Approximate values: calculated results with some random noise added.

The entry for F on S's site next to W on Mo's site in 2H-MoS2 (P63/mmc) records the approximate r2SCAN E_rel (lowest found at r = 4.61 Å, q = +1, zero at the nearest pair) as about -0.04 eV.
Entry for R3̄m TlBiS₂(0001) deposited on R3̄c Al₂O₃(0001): approximate r²SCAN+rVV10 work of separation W_sep = about 0.94 J/m².
The table lists the approximate HSE06 migration barrier for 3D percolation for Taᵢ migration in garnet Y₃Al₅O₁₂ (Ia3̄d, +2 charge state, unpaired electrons: 1) (remark: By the program's test, r2SCAN's top is a crossing of two electronic states, and not a smooth saddle) as about 1.66 eV.
The entry for the carbon–aluminum complex (Cᵢ–Al_Si) in 4H-silicon carbide records the approximate HSE06 (+/0) charge transition level below the CBM as about 1.88 eV.
Estimated binding energy for (F_O-Ti_Hf)³⁻ formed from F_O⁻ + Ti_Hf²⁻ (positive means attraction) for the titanium–fluorine complex (Ti_Hf–F_O) in zircon-type hafnium orthosilicate (remark: the host may rearrange around F_O(-1)) (approximate HSE06): -1.34 eV.
Using approximate PBE0, we find that the (2+/+) charge transition level above the VBM for the yttrium–gallium complex (Y_Hf–Ga_Hf) in HfZrO₄ (HZO) (Pc, compositionally ordered alloy) (remark: the host may rearrange around Ga_Hf–Y_Hf(+2); the host may rearrange around Ga_Hf–Y_Hf(+1)) is 1.2 eV.
For the lithium–titanium complex (Liᵢ–Ti_Hf) in monoclinic hafnium dioxide (P2₁/c), the (2+/+) charge transition level above the VBM expected from approximate HSE06 is 0.6 eV.
Note that the approximate r2SCAN binding energy for (B_Si-C_Si)⁻ formed from B_Si⁻ + C_Si⁰ (positive means attraction) for the carbon–boron complex (C_Si–B_Si) in Si (silicon) is about -1.01 eV.
Going by approximate HSE06, the (0/-) charge transition level below the CBM for the carbon–nitrogen complex (Cᵢ–N_Si) in Si (silicon) should be about 0.81 eV.
Estimated impurity energy at the interface relative to the Ge interior for Cu in an interfacial interstitial site of the GaAs/Ge(001) heterostructure (at a coverage of 1.55 × 10¹⁴ atoms cm⁻²) (remark: another sort of site lies lower) (approximate HSE06): -0.11 eV.
